# Estimates from a network trained on simulations for possibly hypothetical materials

Crystal	Symmetry	Functional	Reflectance at the dip [%]
lanthanum magnesium germanide (La₂Mg₆Ge₃)	P-62m	ML-r²SCAN	52.3
Y₃FeSiGeIr₅	Pbam	ML-r²SCAN	46.5
TiCoPtIn	P-6m2	ML-r²SCAN	49.0
intermetallic HoCuIn	P-62m	ML-r²SCAN	45.8
intermetallic Cu₂Ag₃	Fdd2	ML-r²SCAN	52.3
hafnium gold indium oxide (Hf₄AuInO₂)	P-6m2	ML-r²SCAN	49.2
intermetallic Sr₂CaPd₃Bi₄	P-4m2	ML-r2SCAN+rVV10	31.9
titanium vanadium sulfide (Ti₂VS₆)	P-1	ML-r²SCAN	26.1
U₃PSe₂	C2/c	ML-r2SCAN+rVV10	25.5
PrTe₂Ge	Fm-3m	ML-r²SCAN	40.1
Sr₅V₉P₂N₈	C2/m	ML-r2SCAN+rVV10	36.5
intermetallic Ba₄Pd₃Mn	Pmm2	ML-r²SCAN	39.5
intermetallic YMg₂Pd₉	R-3m	ML-r²SCAN	53.6
scandium nickel iridium boride (ScNi₂IrB)	Cmmm	ML-r²SCAN	48.8
BaSr2YRh	P4/mmm	ML-r²SCAN	45.2
intermetallic Ni₂Pt₆Al	C2/m	ML-r²SCAN	60.2
SrMg4Ir2	P42/mnm	ML-r²SCAN	53.8
SbCrAs₂	R-3m	ML-r²SCAN	54.3
intermetallic La₄MgAl	C2/m	ML-r²SCAN	62.3
barium rhodium antimonide (BaRh₂Sb₂)	P4/m	ML-r²SCAN	35.3
Sr₂Tl₆InFe₃Pd₃	P2₁/m	ML-r²SCAN	52.5
intermetallic TbCu₂Al₄	P2₁/m	ML-r²SCAN	54.6
intermetallic NiAu₂Al₅	I4/mmm	ML-r²SCAN	56.0
Hf3Cu2Au	P-3m1	ML-r²SCAN	36.2
La₄In₈PtRh₄Au₃	P6₃mc	ML-r²SCAN	44.9
intermetallic ScTa₁₅Nb₄Ru₄	P-3m1	ML-r²SCAN	54.7
intermetallic PrAuSn	P6₃/mmc	ML-r²SCAN	37.1
palladium tin arsenide (Pd₂SnAs)	Fm-3m	ML-r²SCAN	53.7
BaSi₂Rh₂Au₂	Cmmm	ML-r²SCAN	39.3
yttrium tantalum selenide (Y₃TaSe₈)	P-6m2	ML-r2SCAN+rVV10	21.2
LaY2Mg3Ge2	Immm	ML-r²SCAN	47.0
intermetallic ScTaRu	Cmcm	ML-r²SCAN	50.3